Approximate values: calculated results with some random noise added.

Turning to an Au(100)/AuBr(001) stack (remark: this method failed a lab check: work of separation), the approximate r2SCAN+rVV10 ideal work of separation (W_sep) amounts to about 0.55 J/m^2.
When a pair made of a substitutional Mg impurity at the Si site and a native C interstitial (Mg_Si–C_i) in 4H-carborundum (remark: Mg_Si–C_i can rearrange into a lower defect) is treated with approximate HSE06 hybrid DFT, the E_b (positive means attraction) for neutral pair from neutral constituents is about 3.4 eV.
The metastable charge-state transition level (2-/-) under the CBM for Al on Ga's site next to a vacancy of Zn in InGaZnO4 (P2/m, an ordered alloy) (remark: Al_Ga–v_Zn can rearrange into a lower defect), according to approximate HSE06 hybrid DFT, is 1.92 eV.
The approximate r2SCAN with HSE06 band edges φ_Bp for a film of Cr on CdZnTe2(110) (remark: this method failed a lab check: a barrier's change between two contacts on one III–V crystal; this method failed a lab check: a barrier's change between two nitrides or other such compounds on Si or Ge) is about 0.8 eV.
Approximate r2SCAN meta-GGA | Va_O-mediated Cl_O diffusion in rhombohedral lanthanum aluminum oxide (q=+3) (remark: The guest and the vacancy have formal charges of one sign, so they may repel, and be kept together only by the definition) | energy at the top of the highest solute-atom jump | 1.0 eV
For Al migration by the interstitial mechanism in MgO (Fm-3m, rock-salt, charge +3), the ΔE_m for 3D migration at the approximate HSE06 hybrid DFT level of theory is 1.77 eV.
As for the Ni host with Co solute at T = 400 K, the lowest site segregation energy ΔE_seg with approximate r2SCAN meta-GGA comes out at about 0.19 eV.
Modelling N on O's site next to Y on Ti's site in anatase TiO2 (I41/amd) (remark: N_O–Y_Ti(+6) may not be converged; the host may rearrange around N_O–Y_Ti(+6)) with approximate r2SCAN meta-GGA, one finds that the metastable charge-state transition level (5+/6+) referenced to the VBM is about 1.51 eV.
Going by approximate r2SCAN meta-GGA, the charge-state transition level (+/2+) referenced to the VBM for a pair made of a substitutional Si impurity at the Y site and a vacant Y site (Si_Y–Va_Y) in C-type yttrium(III) oxide (remark: Si_Y–v_Y(+2) can rearrange into a lower defect; the host may rearrange around Si_Y–v_Y(+2); a lower state of Si_Y–v_Y(+2) may be missing; the host may rearrange around Si_Y–v_Y(+1)) should be about -0.25 eV.
Using approximate LDA (VASP, on a learned potential's structure), we find that the segregation energy normalised per defect for the C-doped Cu Σ9(114) grain boundary (interstitial positions 1 and 2 both occupied) is -0.30 eV.
We consider Pd_i migration in orthorhombic disilicon dinitride oxide (q=0), for which the approximate r2SCAN meta-GGA migration energy (E_m) parallel to [0 0 1] is 0.46 eV.
Within approximate r2SCAN meta-GGA, the relative energy when substituting for Ge in the first Ge atomic layer (main interface site = 0) for C_Ge at the GaAs/Ge(110) heterointerface (1.46·10¹⁴ at./cm²) comes to about 0.0 eV.
The approximate HSE06 hybrid DFT data give the partitioning energy (bulk Si0.75Ge0.25 minus bulk Si) for B replacing Ge or Si at the interface between Si0.75Ge0.25 and the Si(001) substrate (1.69·10¹⁴ at./cm²) (remark: the alloy is an ordered stand-in) as -0.14 eV.
Here the E_b (positive means attraction) for Fermi energy at the valence band edge for a pair made of a substitutional In impurity at the Ga site and a substitutional Zn impurity at the Ga site (In_Ga–Zn_Ga) in wurtzite gallium(III) nitride (No. 186) is given by approximate HSE06 hybrid DFT as about -0.1 eV.
The short answer is that the approximate r2SCAN meta-GGA charge-state transition level (0/2+) referenced to the VBM for a pair made of a substitutional P impurity at the Si site and a H interstitial defect (P_Si–H_i) in low quartz (silicon dioxide) (remark: P_Si–H_i(+2) is lower with its parts further apart) is about 2.28 eV.
The approximate HSE06 hybrid DFT value of the charge-state transition level (-/+) referenced to the VBM for a pair made of a substitutional Zr impurity at the Y site and a native O interstitial (Zr_Y–O_i) in cubic yttrium(III) oxide (No. 206) is 1.90 eV.
